Within ML-r2SCAN+rVV10, C<sub>5</sub>H<sub>7</sub>N<sub>3</sub>O<sub>4</sub> [P-1, #2] is found to have a m<sub>h</sub> of 9.4 m_0.
Within ML-r2SCAN+rVV10, cubic NaF (100) on tetragonal CsAgO (101), fit 3 (remark: this method failed a lab check) is found to have a W<sub>sep</sub> of 0.24 J/m2.
α-In<sub>2</sub>Se<sub>3</sub> monolayer (octahedral In down) supported on Bi (0001) was studied in ML-r2SCAN+rVV10, where its unrelaxed work of separation W<sub>sep</sub> equals 0.35 J/m2.
NaGa2I3 [I4/mmm] was studied in ML-HSE, where its predicted band gap equals 2.16 eV.
Within ML-DFT-LDA, Ag<sub>3</sub>Ni [Pmma, #51] is found to have a predicted band gap of 0.00 eV.
a-Si<sub>0.71</sub>Al<sub>0.29</sub>O<sub>1.565</sub>N<sub>0.193</sub> was studied in ML-r2SCAN with HSE06's shift (remark: a learned potential made the glass; this method failed a lab check), where its predicted optical band gap E<sub>g</sub> from the Tauc plot equals 6.16 eV.
Within ML-r2SCAN+rVV10, rutile RuO<sub>2</sub> (100) on pyrochlore Ca<sub>2</sub>Ta<sub>2</sub>O<sub>7</sub> (110) (remark: this method failed a lab check) is found to have a W<sub>sep</sub> of 0.87 J/m2.
ScZrRh<sub>2</sub> [Cmcm, #63] was studied in ML-r²SCAN, where its plasma frequency ω<sub>p</sub> equals 4.37 eV.
Within ML-r2SCAN+U, MgMn<sub>4</sub>Ga<sub>2</sub>NiO<sub>11</sub> [Pmc2<sub>1</sub>, #26] is found to have an electron effective mass m* of 1.51 m_0.
Within ML-r2SCAN with HSE06 band edges, Cl on O's site in Ba3W2O9 [R-3c] (remark: further charges may be stable) is found to have a (0/+1) defect level above the top of the valence band of 3.67 eV.
Within ML-r2SCAN+rVV10, amorphous Zn67As24Hf9 oxide (remark: a learned potential made the glass) is found to have a Young's modulus E of 88 GPa.
A single Ge ↔ Sn site swap in Ge<sub>3</sub>SnTe<sub>4</sub> [P4/mmm, #123] (charge: 0) was studied in ML-r2SCAN+rVV10, where its site-exchange energy for two neighboring atoms equals 0.01 eV.
The (110) face of Mg<sub>2</sub>Ge<sub>5</sub>N<sub>8</sub> [Pmn2<sub>1</sub>, #31] was studied in ML-r²SCAN, where its E<sub>surf</sub> equals 1.69 J/m2.
Na<sub>3</sub>Si<sub>2</sub>Se<sub>4</sub>S<sub>3</sub> [Pnma, #62] was studied in ML-r2SCAN+rVV10, where its electron effective mass m* equals 1.75 m_0.
Within ML-DD-RSH-CAM, a V<sub>Sb</sub> center in CdBSbS [R3m, #160] (remark: further charges may be stable) is found to have a (0/+1) defect level above the top of the valence band of 0.40 eV.
P-421m BaSe3(100) on Fm-3m Rb2O(111) was studied in ML-r2SCAN+rVV10 with HSE06 band edges, where its valence band offset E<sub>v</sub>(BaSe<sub>3</sub>) − E<sub>v</sub>(Rb<sub>2</sub>O) equals -0.98 eV.
Within ML-r2SCAN and r2SCAN+rVV10, Cs<sub>2</sub>ZrSe<sub>3</sub> [Cmcm, #63] is found to have a high-frequency dielectric constant of 4.68.
Within ML-r2SCAN+rVV10, the (010) face of Tb<sub>7</sub>As<sub>2</sub>Se<sub>2</sub> [Imm2, #44] is found to have a work function φ of 3.44 eV.
Sc<sub>3</sub>Ti<sub>3</sub>MnPt [C2/c, #15] was studied in ML-r²SCAN, where its modulus of rigidity (G) equals 43.1 GPa.
BiInS<sub>2</sub> [R3m, #160] was studied in ML-r2SCAN+rVV10, where its total (electronic + ionic) dielectric constant equals 74.
MnAl<sub>2</sub>Se<sub>3</sub>Te [Pmn2<sub>1</sub>, #31] (at 300 kelvin) was studied in ML-r²SCAN, where its κ<sub>lat</sub> without phonon-isotope scattering equals 5.1 W/m·K.
Within ML-r2SCAN+rVV10, hexagonal Zr<sub>5</sub>Si<sub>3</sub> (0001) on cubic Lu<sub>2</sub>O<sub>3</sub> (110) (remark: this method failed a lab check) is found to have a W<sub>sep</sub> of 2.04 J/m2.
Within ML-r2SCAN+rVV10, Mg3N2 [Ia-3] is found to have a modulus of rigidity (G) of 81 GPa.
Within ML-HSE, AgMnTiTe3 [P2_1/m, monoclinic] is found to have a predicted band gap of 0.14 eV.